* SbAsO4 (Cmcm, orthorhombic): ML-DFT (r2SCAN) mean electron mass 0.8 m_e
* EuHfF7 (P2_1, monoclinic): ML-hybrid DFT (HSE06) estimated band gap 5.2 eV
* a-SiTiScOx (Si:Ti:Sc = 47:42:11): ML-DFT (r2SCAN) (remark: a learned potential made the glass) formation energy -3.0 eV/atom
* BiInV2O8 (P-3m1, trigonal), Sn_In center: ML-hybrid DFT (HSE06) (remark: further charges may be stable) transition level above valence band (0/-1) 3.8 eV